Estimates, from a fitted model

Key facts about Sc0.8Al1.2 (P4/mmm)
• ML-estimated elastic constant C12: 38.7 GPa